Calculated results with some random noise added

crystal & symmetry & case & theory & remark & result \\
\hline
ZnSe & - & +3 state of Al_i, zinc-blende & approximate HSE06 & In r2SCAN a form with the displaced host atom further from the guest, or the host further rearranged, lies up to 0.2 eV below the lowest compact form & migration barrier (in all three dimensions) 1.45 eV \\
TiO2 & P42/mnm & La migration by the interstitial mechanism, rutile, charge +3 & approximate HSE06 & The r2SCAN search in the smaller supercell gave a path whose top lies 0.3 eV above this path's highest saddle in that same cell; r2SCAN's barrier changed by -0.38 eV from the smaller supercell to the larger, so it may not be converged in the cell's size; In r2SCAN a form with the displaced host atom further from the guest, or the host further rearranged, lies up to 0.7 eV below the lowest compact form & rate-limiting migration barrier (in all three dimensions) 1.79 eV \\